Estimates only: a machine-learned model predicted what each named method would give, and no value below is a calculation or measurement. Some random noise has been added.

The entry for N on O's site next to interstitial Ru in cubic Y2O3 (Ia-3) records the surrogate HSE binding energy (positive if they attract) (between neutral defects) as 4.30 eV.
Surrogate HSE puts the pair binding energy (neutral defects, isolated defects minus complex) for the Sb-Au pair (Sb$_\text{O}$–Au$_\text{i}$) in α-quartz GeO$_2$ at 0.6 eV.
The binding energy (positive if they attract) (between neutral defects) that surrogate HSE assigns to La on Ge's site next to interstitial Cu in diamond-cubic Ge (Fd-3m) is 2.2 eV.
For the interfacial segregation energy (energy at the preferred interface site, taking the semiconductor interior as zero) for an extra cobalt atom between lattice sites in the interfacial region of C₄₉-TiSi₂ (C49)/SiGe(110) (remark: an idealized interface), the surrogate r²SCAN value is -2.9 eV.
The binding energy (positive if they attract) (between neutral defects) that surrogate HSE assigns to the Bi-B pair (Bi_C–B_i) in 4H-silicon carbide is about 0.53 eV.
The surrogate HSE value of the binding energy of the complex (energy cost of separating the pair) for neutral pair from neutral constituents for an Ag–Re defect pair (Ag_{i}–Re_{Al}) in alpha-Al2O3 (No. 167) is 1.0 eV.
In this work, the binding energy (positive if they attract) (between neutral defects) for a defect pair of a vacant Sr site and a Cr interstitial defect in tetragonal strontium titanate at the surrogate HSE level is 5.8 eV.
The value we adopt for the surrogate r²SCAN segregation energy (dopant energy at the best interface site minus that inside the semiconductor) of tin on a host lattice site at the junction of PdSi and SiGe(110) (remark: an idealized interface) is -0.4 eV.
The predicted interfacial work of separation (both surfaces relaxed, impurity retained by the one that binds it more strongly) for Au(111) on B-type pentoxide-structured Nb₂O₅(111) with 5.0 oxygen atoms per square nanometre where the two meet (remark: this method failed a lab check: a work of adhesion's change between two substrates), using surrogate r2SCAN+rVV10, is 0.8 J m-2.
For the Se(As)-Na(B) complex in zinc-blende BAs, we find the surrogate HSE complex binding energy (energy cost of separating the pair) for neutral pair from neutral constituents to be about 2.8 eV.
The surrogate HSE binding energy (positive if they attract) (between neutral defects) for the Na-Ta pair (Na(Ge)–Ta(Ge)) in zinc-blende SiGe (ordered mixed crystal) is 1.6 eV.
The surrogate r2SCAN+rVV10 number for the separation energy per unit area (after relaxation, impurity kept on the side that minimizes the energy) of BaO-terminated cubic perovskite-structured BaZrO₃(001) covered first with 5.7e14 oxygen atoms per square centimetre and then with Ru(0001) (remark: this method failed a lab check: a work of adhesion's change between two substrates) is about 0.7 J m-2.
Note that the surrogate HSE binding energy (neutral pair from neutral constituents, > 0 is attractive) for Ag on Si's site next to Au on Si's site in diamond cubic Si (Fd-3m) is about 1.0 eV.
This section concerns the Cu(111)/Ti-terminated aluminium diboride-structured TiB₂(0001) interface with 5.6e14 atoms/cm² of chlorine (remark: this method has passed no lab check, and failed one on pairs that react), whose film-substrate work of separation (including relaxation, with the impurity remaining on the surface where it is more stable) in surrogate r2SCAN+rVV10 is 0.18 J m-2.
The surrogate r²SCAN number for the segregation energy (dopant energy at the best interface site minus that inside the semiconductor) of chromium at an interstitial site at the PdGe/Si(111) interface (remark: an idealized interface) is -1.88 eV.
Using surrogate r²SCAN, we find that the best-site segregation energy (interface minus semiconductor interior) for an interface between Pt₃In and Si(001) containing the fluorine interstitial (remark: an idealized interface) is -1.8 eV.
